According to ML-r2SCAN with HSE06 band edges, a H_i center in ScAs (space group F-43m) (remark: further charges may be stable) has a transition level above valence band (+1/0) of 1.2 eV.